Estimated by a model fitted to DFT

Calculations on W(i) [0] in rutile GeO2 with estimated r2SCAN yield an energy barrier for diffusion (excluding formation) of 1.89 eV.